Approximate values: calculated results with some random noise added.

Density functional theory with approximate r²SCAN puts the three-dimensional diffusion barrier (upper limit) for Ta interstitial migration in rutile tin dioxide (q=+5) (remark: r2SCAN's barrier changed by -0.42 eV from the smaller supercell to the larger, so it may not be converged in the cell's size; The lowest form's or the saddle's largest moves, in the smaller cell and then in HSE06, add up to over 0.8 Å, so HSE06's value is less sure) at 1.82 eV.
Here the CBO (CuGaO2 relative to MgO) for CuGaO2(01-12) on top of MgO(100) is given by approximate r2SCAN+rVV10 with HSE06 band edges as about -1.86 eV.
Approximate HSE06 ΔE_m for 3D migration for Au interstitial migration in zinc-blende indium phosphide (q=+1): about 0.3 eV.
Approximate r²SCAN predicts the segregation energy E_seg from the GaAs interior for B in place of Al or Ga at the interface of Al0.25Ga0.75As on GaAs(001) (0.78×10¹⁴ per cm²) to be about -0.02 eV.
Approximate r²SCAN predicts the relative energy when substituting for Si in the first Si atomic layer (main interface site = 0) for N in place of Ge or Si at the interface of Si0.75Ge0.25 on Si(110) (1.19×10¹⁴ per cm²) (remark: another sort of site lies lower; the alloy is an ordered stand-in) to be 0.32 eV.
The CBO (Ag2O relative to GaAs) obtained with approximate r2SCAN+rVV10 with HSE06 band edges for Pn-3m Ag2O(110) on F-43m GaAs(110) is about -1.1 eV.
The approximate PBE0 value of the (0/-1) acceptor level above the valence band for a vacancy–F defect pair (VGa–FO) in β-gallium oxide is 1.73 eV.
For Se incorporated on the N sublattice at the AlN-on-GaN(0001) interface (2.85×10¹⁴/cm²), the segregation energy E_seg from the AlN interior expected from approximate r²SCAN is -0.84 eV.
The value we adopt for the approximate r2SCAN+rVV10 with HSE06 band edges CBO (SnO relative to Mg(OH)2) of SnO/Mg(OH)2 bilayer is -0.75 eV.
Evaluating the VBO (InSb relative to Cd0.0625Mg0.9375Te) for an InSb/Cd0.0625Mg0.9375Te heterostructure on a (110) InSb substrate with approximate HSE06+SOC gives 1.38 eV.
This section concerns P interstitial migration in garnet YAG (q=+5), whose ΔE_m for 3D migration in approximate r²SCAN is 2.95 eV.
Based on approximate r²SCAN, the (+1/-3) transition level above the valence band for a vacancy–Nb defect pair (VTi–NbTi) in rutile titanium dioxide (P4_2/mnm, #136) (remark: sensitive to the host's soft mode; the host may rearrange around Nb_Ti–v_Ti(+1)) is estimated at 0.3 eV.
According to approximate HSE06, the pairing energy (neutral pair from neutral constituents, energy cost of separating the pair) for a vacancy–Y defect pair (VO–YAl) in α-alumina (R-3c, #167) equals about 1.20 eV.
Method: approximate r2SCAN (Ansatz, relaxing); property: segregation energy per defect; structure: a Σ13(134) GB in Mo containing an interstitial O impurity in cavity 3; value: -2.1 eV.
We consider Bi in place of As at the interface of AlAs on GaAs(001) (0.78×10¹⁴ per cm²), for which the approximate r²SCAN shift of the VBO and CBO (AlAs − GaAs) is about 0.0 eV.
We report the approximate HSE06 pairing energy ((La_Zr-Ti_Hf)′ from La_Zr′ + Ti_Hf^×, energy cost of separating the pair) for a Ti–La defect pair (TiHf–LaZr) in HZO (Pc, #7, alloy with ordered site occupancy) as 0.1 eV.
The approximate r²SCAN data give the free energy of grain boundary segregation for Cl in Ni at 750 K as about -0.98 eV.
